Estimated by a model fitted to DFT

Q: What does ML-HSE06 give for La_In–Te_P in InP (indium phosphide)?
A: The Eb (isolated defects minus complex) for EF at the CBM is -0.01 eV.

Task: estimate the ML-estimated HSE06 result for Ge on Si's site next to Pd on Si's site in diamond cubic Si [Fd-3m].
Answer: Eb (isolated defects minus complex) for EF at the CBM 0.01 eV

Task: estimate the ML-HSE06 result for a complex of a Mg dopant on a Ga site and vanadium in an interstitial position in beta-Ga₂O₃.
Answer: Eb (isolated defects minus complex) for EF at the CBM 0.46 eV

Task: estimate the estimated HSE06 result for a complex of K in an interstitial position and vanadium in an interstitial position in 4H-SiC [P6₃mc, no. 186].
Answer: Eb (isolated defects minus complex) for EF at the VBM -0.99 eV

Q: What does ML-estimated HSE06 give for Cd_Sn–Fe_Sn in rutile SnO₂ [P4₂/mnm, no. 136] (remark: shallow levels aren't counted)?
A: The trap level Et − Ev (2-/-) is 1.96 eV.

Q: What does ML-estimated r2SCAN give for migration of the Ta interstitial in AlN (aluminum nitride) (neutral charge state)?
A: The migration barrier is 1.56 eV.

Q: What does surrogate HSE06 give for Ge migration by the interstitial mechanism in Si2N2O [Cmc21] (orthorhombic, charge +1)?
A: The migration barrier is 0.69 eV.

Q: What does ML-estimated HSE06 give for Be_In–Fᵢ in InGaZnO₄ (indium gallium zinc oxide) [P2/m, no. 10] (ordered alloy)?
A: The Eb (isolated defects minus complex) for Be_In⁻ + Fᵢ⁰ ⇌ (Be_In-Fᵢ)⁻ is 0.77 eV.

Q: What does ML-estimated HSE06 give for Sn_Hf–Hᵢ in baddeleyite-type HfO₂?
A: The Eb (isolated defects minus complex) for Sn_Hf⁰ + Hᵢ⁺ ⇌ (Sn_Hf-Hᵢ)⁺ is 0.1 eV.

Q: What does ML-predicted HSE06 give for Al on In's site next to I on O's site in bixbyite In2O3 [Ia-3]?
A: The Eb (isolated defects minus complex) for Al_In⁺ + I_O³⁺ + h⁺ ⇌ (Al_In-I_O)⁵⁺ is 0.67 eV.

Task: estimate the surrogate HSE06 result for Cl_C–Ga_C in cubic diamond (C).
Answer: Eb (isolated defects minus complex) for EF at midgap 3.03 eV

Q: What does surrogate HSE06 give for Y_Ga–Nᵢ in GaN (gallium nitride)?
A: The Eb (isolated defects minus complex) for Y_Ga⁰ + Nᵢ⁻ ⇌ (Y_Ga-Nᵢ)⁻ is 0.52 eV.

Task: estimate the ML-HSE06 result for S_Te–Ta_Zn in ZnTe (zinc telluride).
Answer: Eb (isolated defects minus complex) for S_Te⁰ + Ta_Zn⁺ ⇌ (S_Te-Ta_Zn)⁺ 0.26 eV

Task: estimate the ML-HSE06 result for C_O–Cl_O in ceria (CeO₂) [Fm3̄m, no. 225].
Answer: Eb (isolated defects minus complex) for C_O⁰ + Cl_O⁺ ⇌ (C_O-Cl_O)⁺ 0.57 eV

Task: estimate the ML-estimated HSE06 result for V_O–V_Zr in m-ZrO₂.
Answer: Eb (isolated defects minus complex) for V_O²⁺ + V_Zr⁻ ⇌ (V_O-V_Zr)⁺ 1.83 eV

Task: estimate the ML-estimated HSE06 result for In_Hf–Re_Hf in HfZrO₄ (hafnium zirconium oxide) [Pc, no. 7] (ordered alloy).
Answer: Eb (isolated defects minus complex) for In_Hf⁻ + Re_Hf²⁺ ⇌ (In_Hf-Re_Hf)⁺ 0.43 eV

Task: estimate the ML-predicted HSE06 result for a complex of a F dopant on an O site and vanadium in an interstitial position in low quartz (SiO₂).
Answer: Eb (isolated defects minus complex) for neutral pair from neutral constituents 3.01 eV

Q: What does ML-predicted HSE06 give for Si on Sb's site next to interstitial vanadium (V, which isn't a vacancy) in zinc-blende GaSb [F-43m]?
A: The Eb (isolated defects minus complex) for Si_Sb⁻ + vanadiumᵢ⁺ ⇌ (Si_Sb-vanadiumᵢ)⁰ is 0.47 eV.

Q: What does ML-estimated r2SCAN give for vacancy-assisted diffusion of substitutional Ni on Y sites in bixbyite Y₂O₃ [Ia3̄, no. 206] (4+ charge state)?
A: The migration barrier is 2.85 eV.

Q: What does surrogate HSE06 give for interstitial C next to interstitial Na in β-Si3N4 [P63/m]?
A: The Eb (isolated defects minus complex) for Cᵢ⁻ + Naᵢ⁺ ⇌ (Cᵢ-Naᵢ)⁰ is 1.6 eV.

Task: estimate the surrogate HSE06 result for Mg_La–V_O in hexagonal La₂O₃ [P3̄m1, no. 164] (remark: shallow levels aren't counted).
Answer: trap level Et − Ev (3-/-) 5.15 eV

Q: What does ML-estimated HSE06 give for Feᵢ–Niᵢ in Ge?
A: The Eb (isolated defects minus complex) for EF at the VBM is 0.21 eV.

Q: What does surrogate HSE06 give for Niᵢ–Oᵢ in zinc-blende ZnS (remark: shallow levels aren't counted)?
A: The trap level Et − Ev (+/2+) is 0.69 eV.

Task: estimate the surrogate r2SCAN result for migration of the Br interstitial in rhombohedral AlLaO₃ [R3̄c, no. 167] (1- charge state).
Answer: migration barrier 1.19 eV

Q: What does ML-predicted HSE06 give for In on Al's site next to Mo on Al's site in alpha-Al2O3 [R-3c]?
A: The Eb (isolated defects minus complex) for In_Al⁰ + Mo_Al⁺ ⇌ (In_Al-Mo_Al)⁺ is 0.07 eV.

Q: What does ML-HSE06 give for Fe_Si–V_O in HfSiO₄ [I4₁/amd, no. 141] (remark: shallow levels aren't counted)?
A: The trap depth Ec − Et (3-/2-) is 0.6 eV.

Q: What does ML-estimated HSE06 give for Li_Ti–V_O in rutile (TiO₂) (remark: shallow levels aren't counted)?
A: The trap level Et − Ev (2-/-) is 3.3 eV.

Task: estimate the ML-predicted HSE06 result for In_Sc–Ti_Sc in C-type Sc₂O₃ (remark: shallow levels aren't counted).
Answer: trap level Et − Ev (0/+) 4.02 eV

Q: What does ML-predicted HSE06 give for Sn_Zn–Niᵢ in ZnO (zinc oxide) (remark: shallow levels aren't counted)?
A: The trap level Et − Ev (+/2+) is 2.18 eV.

Q: What does ML-estimated HSE06 give for Hf_Ga–Cuᵢ in GaP (gallium phosphide)?
A: The Eb (isolated defects minus complex) for EF at the VBM is -0.17 eV.

Task: estimate the ML-estimated HSE06 result for Nb_B–V_B in hexagonal BN.
Answer: Eb (isolated defects minus complex) for neutral pair from neutral constituents 5.17 eV

Task: estimate the ML-predicted HSE06 result for F_As–Si_As in GaAs (gallium arsenide) (remark: shallow levels aren't counted).
Answer: trap level Et − Ev (-/+) 0.96 eV